These calculated values have been blurred a little, so none is exact

approximate HSE06 predicts that the nearest-neighbour pair of a single S atom replacing O and a single Li interstitial in monoclinic HfO2 (remark: S_O–Li_i(+5) may not be converged; a level of S_O–Li_i may be missing) has an association energy for S_O(+4) + Li_i(+1) → S_O–Li_i(+5) of -0.74 eV.